Estimated by a model fitted to DFT

* Pnma Pt3Ge2(001) on Pm-3n Nb3Au(111): ML-r2SCAN+rVV10 work per unit area to separate the interface into two free surfaces 3.96 J/m^2
* film of β′-TaRu (101) on hexagonal Pd2Si (10-10): ML-r2SCAN+rVV10 work per unit area to separate the interface into two free surfaces 3.88 J/m^2
* film of C15 LuIr2 (110) on cubic YH2 (110): ML-r2SCAN+rVV10 work per unit area to separate the interface into two free surfaces 3.25 J/m^2
* P63/mmc Ti2AlC(0001) on P6322 Ni3N(10-11): ML-r2SCAN+rVV10 work per unit area to separate the interface into two free surfaces 4.73 J/m^2
* film of cubic RhSi (111) on hexagonal Be (0001): ML-r2SCAN+rVV10 work per unit area to separate the interface into two free surfaces 3.74 J/m^2
* film of trigonal HfS2 (0001) on rhombohedral RbPrSe2 (0001): ML-r2SCAN+rVV10 work per unit area to separate the interface into two free surfaces 0.32 J/m^2
* film of hexagonal Nd (0001) on C15 YPt2 (110): ML-r2SCAN+rVV10 work per unit area to separate the interface into two free surfaces 3.05 J/m^2
* film of cubic NbC (100) on tetragonal RbN3 (001): ML-r2SCAN+rVV10 (remark: this method failed a lab check: work of separation) work per unit area to separate the interface into two free surfaces 0.61 J/m^2
* film of orthorhombic PtGe2 (110) on α-MoGe2 (100): ML-r2SCAN+rVV10 work per unit area to separate the interface into two free surfaces 2.21 J/m^2
* C2/c Pd5B2(100) on Pm-3m Sr3BiN(100): ML-r2SCAN+rVV10 (remark: this method failed a lab check: work of separation) work per unit area to separate the interface into two free surfaces 1.74 J/m^2
* P-421m BaSe3(100) on P63/mmc BN(0001): ML-r2SCAN+rVV10 work per unit area to separate the interface into two free surfaces 0.23 J/m^2
* film of fcc Au (111) on cubic NiAl (111): ML-r2SCAN+rVV10 work per unit area to separate the interface into two free surfaces 3.04 J/m^2